* P-3m1 Hf2N2S(0001) on R-3m Ba3As2O8(0001): ML-r²SCAN+rVV10 with HSE06 band edges E_v(Hf2N2S) - E_v(Ba3As2O8) 2.5 eV
* TeSO2F4 in No. 15: ML-r²SCAN ε_elec from r2SCAN 2.7